Rough figures, taken from calculations and perturbed at random

compound, space group, case, theory, remark, result
baddeleyite-type HfO₂, -, In substitutional on Hf complexed with the O vacancy, approximate HSE06, -, (−/2−) thermodynamic transition level above the valence band edge 5.43 eV
bixbyite In2O3, Ia-3, Hf on In's site next to N on O's site, approximate HSE06, Hf_In–N_O(+5) has rearranged away from the named sites; Hf_In–N_O(+5) may not be converged; Hf_In–N_O(+3) has rearranged away from the named sites, (5+/3+) thermodynamic transition level below the conduction band edge 1.47 eV
monoclinic ZrO2, P21/c, La on Zr's site next to interstitial H, approximate HSE06, -, binding energy (energy released on pairing) for La_Zr⁻ + Hᵢ⁺ → (La_Zr-Hᵢ)⁰ 0.52 eV
BN, P63/mmc, "Ga migration by the interstitial mechanism, hexagonal, charge +1", approximate r2SCAN, -, energy barrier for migration within the (0 0 1) plane 0.15 eV